Estimates for ideal, clean interfaces

We ran estimated r2SCAN+rVV10 on cubic HfRu (110)/tetragonal Mo<sub>2</sub>B (211) and found that its work of separation (WoS) is 4.6 J/m2.

When cubic LaMg<sub>2</sub> (100)/chalcopyrite CuAlTe<sub>2</sub> (001) is calculated with estimated r2SCAN+rVV10 (remark: this method failed a lab check: work of separation), the work of separation (WoS) is 2.2 J/m2.

We ran estimated r2SCAN+rVV10 on cubic Li<sub>3</sub>Sb (111)/tetragonal BaTe<sub>3</sub> (100) and found that its work of separation (WoS) is 1 J/m2.

We ran estimated r2SCAN+rVV10 on tetragonal YSi<sub>2</sub> (001)/tetragonal BaNb<sub>4</sub>O<sub>6</sub> (001) and found that its work of separation (WoS) is 1 J/m2.

When cubic HfRu (110)/hexagonal VP (10-10) is calculated with estimated r2SCAN+rVV10, the work of separation (WoS) is 3.5 J/m2.

When cubic LaSb (100)/tetragonal LuPO<sub>4</sub> (110) is calculated with estimated r2SCAN+rVV10 (remark: this method failed a lab check: work of separation), the work of separation (WoS) is 0.5 J/m2.

When rhombohedral Sb<sub>2</sub>Te<sub>2</sub>Se (0001)/tetragonal Ba<sub>2</sub>PbO<sub>4</sub> (110) is calculated with estimated r2SCAN+rVV10, the work of separation (WoS) is 0.3 J/m2.

When hexagonal MoN (10-10)/orthorhombic ScGe<sub>2</sub> (021) is calculated with estimated r2SCAN+rVV10, the work of separation (WoS) is 2.4 J/m2.

When hexagonal Sr (10-10)/cubic LuPd (111) is calculated with estimated r2SCAN+rVV10, the work of separation (WoS) is 1.8 J/m2.

When Fm-3m Rh(110) on Ia-3 Dy2O3(110) is calculated with estimated r2SCAN+rVV10 (remark: this method failed a lab check: work of separation), the work of separation (WoS) is 2.1 J/m2.

When cubic Cu<sub>3</sub>Au (100)/monoclinic Ga<sub>2</sub>Se<sub>3</sub> (010) is calculated with estimated r2SCAN+rVV10 (remark: this method failed a lab check: work of separation), the work of separation (WoS) is 1.5 J/m2.

We ran estimated r2SCAN+rVV10 on orthorhombic Ag<sub>3</sub>Sn (021)/tetragonal LaCuOS (101) (remark: this method failed a lab check: work of separation) and found that its work of separation (WoS) is 0.8 J/m2.

When tetragonal MoO<sub>2</sub> (001)/rhombohedral NaInS<sub>2</sub> (10-14) is calculated with estimated r2SCAN+rVV10 (remark: this method failed a lab check: work of separation), the work of separation (WoS) is 0.8 J/m2.

When WC-type ZrTe (11-20)/cubic Ir (100) is calculated with estimated r2SCAN+rVV10, the work of separation (WoS) is 3.7 J/m2.

When hexagonal Ru (0001)/cubic PtSn<sub>2</sub> (110) is calculated with estimated r2SCAN+rVV10, the work of separation (WoS) is 2.9 J/m2.

When monoclinic AlNbO<sub>4</sub> (20-1)/trigonal AgScSe<sub>2</sub> (10-14) is calculated with estimated r2SCAN+rVV10, the work of separation (WoS) is 0.9 J/m2.

We ran estimated r2SCAN+rVV10 on Im-3m V(111) on Fd-3m LuRh2(110) and found that its work of separation (WoS) is 5.2 J/m2.

When monoclinic BiSe<sub>2</sub> (10-1)/wurtz-stannite Cu<sub>2</sub>HgSiSe<sub>4</sub> (010) is calculated with estimated r2SCAN+rVV10, the work of separation (WoS) is 0.5 J/m2.

When Fm-3m ThO2(110) on Fd-3m CoAl2O4(110) is calculated with estimated r2SCAN+rVV10, the work of separation (WoS) is 1.8 J/m2.

When cubic MgAu (110)/tetragonal Cu<sub>2</sub>CdGeSe<sub>4</sub> (001) is calculated with estimated r2SCAN+rVV10 (remark: this method failed a lab check: work of separation), the work of separation (WoS) is 0.9 J/m2.

We ran estimated r2SCAN+rVV10 on I4/mcm Ta2Ni(101) on Fm-3m Al(111) and found that its work of separation (WoS) is 4.5 J/m2.

We ran estimated r2SCAN+rVV10 on P63/mmc Ta3AlC2(0001) on Pm-3m HoHg(110) and found that its work of separation (WoS) is 3.3 J/m2.

When pyrochlore La<sub>2</sub>Sn<sub>2</sub>O<sub>7</sub> (100)/tetragonal Sr<sub>2</sub>ZnN<sub>2</sub> (001) is calculated with estimated r2SCAN+rVV10, the work of separation (WoS) is 1.6 J/m2.

When Fdd2 Ba3P4(010) on Amm2 BaTiO3(010) is calculated with estimated r2SCAN+rVV10, the work of separation (WoS) is 1.1 J/m2.